Estimates, from a fitted model

Table. ML-estimated bulk modulus [GPa].
CsH₃F₄ is 11
ScAgS₂ is 69
BRu₃ is 310
SrFe₄CuAs₄ is 80
Ru4Sb3B2 is 170
Cd₀.₈Ca₀.₂O is 140
FeRuO3 is 230
SbS₂ (C2/m, no. 12) is 30